Surrogate-model predictions

## bulk 2H-WSe₂, interstitial Ca diffusion, doubly positive
estimated r2SCAN results
migration barrier: 1.48 eV

## alpha-Al₂O₃ [R3̄c, #167], Br_{O}–Fe_{Al}
estimated HSE06 results
binding energy (positive if they attract) (Br_O(+1) + Fe_Al(0) → Br_O–Fe_Al(+1)): 0.42 eV

## GeO2 [P3121], Te migration by the interstitial mechanism, α-quartz, charge +6
ML-predicted r2SCAN results
migration barrier: 2.22 eV

## beta-Ga₂O₃ [C2/m, #12], Be_{Ga}–Clᵢ
surrogate HSE06 results
binding energy (positive if they attract) (Be_Ga(-1) + Cl_i(+1) → Be_Ga–Cl_i(0)): 1.45 eV

## C54 TiSi₂, vacancy-assisted diffusion of substitutional Re on Ti sites
ML-predicted r2SCAN results
migration barrier: 4.75 eV

## β-Si₃N₄, interstitial S diffusion, doubly positive
ML-HSE06 results
migration barrier: 0.72 eV

## Ge, Be_{Ge}–Mnᵢ
surrogate HSE06 results
binding energy (positive if they attract) (Fermi level at mid-gap): 1.37 eV

## gallium arsenide GaAs, vacancy-assisted diffusion of substitutional I on As sites, triply negative
ML-estimated r2SCAN results
migration barrier: 3.31 eV